Estimates, from a fitted model

Columns: ML-estimated elastic stiffness constant C11 [GPa]; ML-estimated total thermal conductivity [W/mK]; ML-estimated Debye temperature θ_D [kelvins]; ML-estimated energy of formation [eV/atom]; ML-estimated melting point [kelvin]
Cu2 Fe1 Ga1 | 140, 32.4, 317, -0.06, 1077
Mo2 S8 Zr1 | 59, 2.16, 244, -0.79, 1066
Cr₀.₂₄Fe₀.₇₆ | 250, 21.4, 476, 0.05, 1575
Ga5 Na6 P3 S18 | 46, 1.28, 250, -0.9, 892
OsPt | 585, 67, 358, 0.07, 2392
HoNiSnTi6Ga2 | 200, 7.5, 353, -0.49, 1605
H2 K1 O4 V1 | 56, 1.63, 320, -1.9, 708
Hf1 Zn12 | 160, 35.4, 324, -0.16, 1040
Fe1 O6 Pb1 Ti2 | 240, 1.97, 416, -2.5, 1529
Bi9 Ce1 Ru4 Sb3 | 140, 1.09, 196, -0.20, 1082
Cr1 Nd1 Sb3 | 120, 8.8, 220, -0.60, 1303
In3Ni2P5O19 | 190, 3.59, 497, -2.2, 1605
Cr1 Ni1 O5 Sb1 | 290, 7.0, 551, -1.8, 1963
La₁.₈Ce₀.₂C₃.₀₂₅ | 150, 2.75, 334, -0.36, 1974
HgH2 | 29, 2.90, 134, 0.26, 302
Mo11 O36 Rb6 | 64, 1.92, 237, -2.1, 911
PbMg0.4Nb0.6O3 | 160, 1.47, 342, -2.3, 1546
Dy2 O7 Zr2 | 310, 1.94, 517, -3.8, 2547
Mo₃Sb₅.₆₆Te₁.₃₄ | 180, 3.84, 276, -0.16, 1479
AgAlSe₁.₈₅Te₀.₁₅ | 76, 0.56, 208, -0.71, 1210
BaSi3HBr12Cl | 17, 0.54, 121, -1.2, 394
Pd₀.₅₈Tc₀.₄₂ [Fm-3m, #225] | 350, 48.8, 382, -0.04, 1735
Mg0.99Ag0.01 | 60, 131, 390, -0.02, 868
K0.94Na0.06F | 64, 3.87, 330, -2.9, 1059
Cu₈.₂₂₉Hf₁.₆₂₅Ni₀.₁₅Sn₂.₉₉₆ | 190, 26.9, 297, -0.22, 1250
Be1 Br4 Cs2 | 22, 0.55, 120, -1.8, 753
Al6 O20 Si3 Sr5 | 170, 2.25, 557, -3.4, 1953
Ni54 Os23 Si23 | 320, 8.7, 340, -0.36, 1609
Ag2 Ca1 Fe2 Mo1 O8 | 150, 1.47, 336, -1.7, 1264
Cu0.98Au0.02 | 170, 335, 336, -0.01, 1310
Pd₀.₀₅V₀.₉₅ | 250, 29.7, 403, -0.06, 2009
B2 N1 | 480, 94, 1154, -0.68, 1782